# Neural-network predictions for possibly hypothetical materials

Calculations on rhombohedral PdCaCl6 in R-3, no. 148 (calculated at 300 K) with ML-r2SCAN yield a monoisotopic lattice thermal conductivity of 1.43 W/m-K.